# Machine-learning estimates for known or invented materials (not simulated directly)

We ran ML-HSE on Si-Al-O-N glass (cation ratio Si:Al = 64:36, N/(N+O) = 0.12) (remark: a learned potential made the glass) and found that its predicted electronic band gap taking tail states into account is 5.0 eV.
We ran ML-r²SCAN on amorphous As63La21Al16 oxynitride with 10% N (remark: a learned potential made the glass) and found that its predicted electronic band gap taking tail states into account is 3.2 eV.
When GeMgLaAlOx glass (Ge:Mg:La:Al = 48:19:19:14) is calculated with ML-HSE (remark: a learned potential made the glass), the predicted electronic band gap taking tail states into account is 4.9 eV.
When amorphous Si71Sc29 oxynitride with 23% N is calculated with ML-r²SCAN (remark: a learned potential made the glass), the predicted electronic band gap taking tail states into account is 3.3 eV.
When Si–S glass (23 at.% Si and 77 at.% S) is calculated with ML-r2SCAN+D3 (remark: a learned potential made the glass), the predicted E_gap (excl. tail states) is 2.9 eV.
We ran ML-HSE on Si–Se–S glass (18 at.% Si, 72 at.% Se and 10 at.% S) (remark: a learned potential made the glass) and found that its predicted E_gap (excl. tail states) is 2.6 eV.
When Si-La-O-N glass (cation ratio Si:La = 82:18, N/(N+O) = 0.27) is calculated with ML-HSE (remark: a learned potential made the glass), the predicted electronic band gap taking tail states into account is 4.6 eV.
When Ge–As–Sb–Te–Se glass (17 at.% Ge, 33 at.% As, 15 at.% Sb, 31 at.% Te and 4 at.% Se) is calculated with ML-HSE (remark: a learned potential made the glass), the predicted E_gap (excl. tail states) is 1.4 eV.
When amorphous Se39Te61 is calculated with ML-r2SCAN+D3 (remark: a learned potential made the glass), the predicted E_gap (excl. tail states) is 0.9 eV.
We ran ML-r2SCAN+D3 on Ga–Ge–Se glass (19 at.% Ga, 44 at.% Ge and 37 at.% Se) (remark: a learned potential made the glass) and found that its predicted E_gap (excl. tail states) is 1.5 eV.
When amorphous Si94Zn6 oxide is calculated with ML-HSE (remark: a learned potential made the glass), the predicted electronic band gap taking tail states into account is 6.1 eV.
When Ga–Si–S glass (9 at.% Ga, 17 at.% Si and 74 at.% S) is calculated with ML-HSE (remark: a learned potential made the glass), the predicted E_gap (excl. tail states) is 3.0 eV.